Estimated by a model fitted to DFT

magnesium tungstate (−111) with a titanium aluminide (101) overlayer; ML-estimated r2SCAN+rVV10 (remark: this method failed a lab check: a work of adhesion's change between two substrates); ideal work of separation (W_sep) 1.61 J/m2
Pm-3m MgAg (100)/Pm-3m ScPt3 (100) interface; ML-estimated r2SCAN+rVV10; separation work 3.58 J/m2
Pm-3m Ni3Ge (110)/P-3m1 barium magnesium niobate (11-20) interface; ML-estimated r2SCAN+rVV10 (remark: this method failed a lab check: work of separation); separation work 1.54 J/m2
Pm-3m MgPd (110)/I4/mmm titanium trialuminide (112) interface; ML-estimated r2SCAN+rVV10; separation work 2.78 J/m2